Machine-learning estimates for real and hypothetical materials

Q: What does ML-DFT (r2SCAN) give for Ta₄SiC₂Sb (#187)?
A: The E_coh with spin-orbit coupling is 7.02 eV per atom.